Surrogate-model predictions for materials that may not exist.

cubic Li3Y2MgTi4 (Pm-3m) by ML-r2SCAN → free-carrier plasma frequency 2.2 eV
tetragonal Mo2Ru5SiCo2 (P4/mbm) by ML-r2SCAN → free-carrier plasma frequency 2.8 eV
monoclinic Sr4AuAg (C2/m) by ML-r2SCAN → free-carrier plasma frequency 3.2 eV
Y4Mg3Ti6Al7Ga12 (I4mm) by ML-r2SCAN → free-carrier plasma frequency 2.3 eV
orthorhombic Sr5Cu6 (Cmmm) by ML-r2SCAN → free-carrier plasma frequency 3.6 eV
tetragonal GdGa (P4/mmm) by ML-r2SCAN → free-carrier plasma frequency 3.8 eV
orthorhombic HfRhIn2 (Cmmm) by ML-r2SCAN → free-carrier plasma frequency 4.5 eV
orthorhombic MoAlNi (Imm2) by ML-r2SCAN → free-carrier plasma frequency 4.0 eV